Calculated results with some random noise added

## bulk hexagonal BN, magnesium at a boron site next to nitrogen substituting for boron
approximate HSE06 results
remark: Mg_B–N_B(-2) has rearranged away from the named sites; some electrons of Mg_B–N_B(-2) may be the host's own; the host may rearrange around Mg_B–N_B(-2)
ε(-1/-2) measured down from the conduction band edge: 0.63 eV

## wurtzite AlN, substitutional Ca on the Al site adjacent to Ga occupying one Al site
approximate HSE06 results
energy of the +1/0 transition below the conduction band bottom: 4.73 eV

## monoclinic ZrO2, C at a site normally held by O as a nearest neighbour of Sr occupying one Zr site
approximate HSE06 results
-2/-4 thermodynamic level (from VBM): 4.26 eV

## β-Ga2O3, Li_Ga-Sn_Ga complex
approximate HSE06 results
+1/0 ionization level above the VBM: 0.87 eV

## monoclinic HfO2, Ca substituting for Hf next to Y in place of one Hf atom
approximate HSE06 results
remark: the host may rearrange around Ca_Hf–Y_Hf(-1); the host may rearrange around Ca_Hf(0)
energy gain upon Ca_Hf(0) + Y_Hf(-1) → Ca_Hf–Y_Hf(-1): 0.81 eV

## 4H-SiC (space group P63mc), S occupying one C site adjacent to P occupying one Si site
approximate HSE06 results
binding energy (positive if they attract) (Fermi level at the conduction band's bottom): 1.06 eV

## wurtzite GaN, vacancy left by a missing Ga atom directly beside substitutional Zn on the Ga site
approximate HSE06 results
remark: Zn_Ga–v_Ga(+1) can rearrange into a lower defect; the host may rearrange around Zn_Ga–v_Ga(+1); Zn_Ga–v_Ga(0) can rearrange into a lower defect; the host may rearrange around Zn_Ga–v_Ga(0); Zn_Ga–v_Ga can rearrange into a lower defect
transition level above valence band (+1/0): 0.81 eV

## C (space group Fd-3m), S_C–V_C complex in charge state 0, diamond-cubic
approximate HSE06 results
remark: The program warned of excitonic_instability at the lowest form or on the highest hop, so an electronic state may not be the lowest
migration enthalpy (in all three dimensions): 8.26 eV

## α-Al2O3, 1NN complex of one Ti atom in place of a host Al atom with the Zn-on-Al substitution
approximate HSE06 results
+2/+1 thermodynamic level (from VBM): -0.08 eV

## C-type Y2O3, first-neighbour pair formed by one Zr atom in place of a host Y atom and one Si atom in place of a host Y atom
approximate HSE06 results
transition level above valence band (-1/-2): 5.99 eV

## HfZrO4 (space group Pc), Be_i^+2, ordered ferroelectric
approximate HSE06 results
activation energy for migration (along [1 0 0]): 1.04 eV

## silicon, one In atom in place of a host Si atom paired with a vacancy left by a missing Si atom at nearest-neighbour distance
approximate HSE06 results
thermodynamic charge transition level (-1/-2) from the valence band: 1.55 eV